Machine-learning estimates, not calculations

rocksalt MgO, complex of interstitial Cr and a F atom occupying an O lattice site by ML-predicted HSE06 hybrid DFT (remark: shallow levels aren't counted) => (4+/3+) CTL above the VBM 1.32 eV
w-AlN, complex of a Te atom occupying a N lattice site and a Sb atom occupying an Al lattice site by ML-HSE06 hybrid DFT (remark: shallow levels aren't counted) => (0/1-) CTL above the VBM 4.68 eV